Neural-network predictions for possibly hypothetical materials:

formula  symmetry  functional  result
C4F8MgNb2O8S  P-1  ML-r2SCAN+rVV10  hole effective mass 19 m_0
BeGaAsTe  Pmn21  ML-r2SCAN+rVV10  hole effective mass 0.4 m_0
HfZr2S6  P-31m  ML-r2SCAN+rVV10  hole effective mass 0.7 m_0
Mn8Cr8O23  Pnna  ML-r2SCAN+U  hole effective mass 9 m_0
Pb2ZrTiO6  I4mm  ML-HSE06 with spin-orbit coupling where it matters, averaged at 300 K  average effective mass of holes with the HSE06 hybrid functional 0.6 m_0
Cs2NSe3  P21/c  ML-r2SCAN+rVV10  hole effective mass 4 m_0
Hf3H3N2O2  P-1  ML-r2SCAN+rVV10  hole effective mass 2.0 m_0
LaAsO4  R-3  ML-r²SCAN  hole effective mass 5 m_0
C11H12FNO4  P-1  ML-r2SCAN+rVV10  hole effective mass 10 m_0
Ga2Zr2O7  C2/m  ML-r²SCAN  hole effective mass 3.0 m_0
AlSbSeS2  Cmc21  ML-r2SCAN+rVV10  hole effective mass 0.9 m_0
(PtH4)2Ni(SO4)2·6H2O  P21/c  ML-r2SCAN+U+rVV10  hole effective mass 11 m_0
Li2Mg3SnS6  Cm  ML-r2SCAN+rVV10  hole effective mass 1.4 m_0
C24H24I2S2Ca2  P-1  ML-r2SCAN+rVV10  hole effective mass 5 m_0
C10H9N3O3  P-1  ML-r2SCAN+rVV10  hole effective mass 8 m_0
Li4AlNbTe2O12  P1  ML-r²SCAN  hole effective mass 4 m_0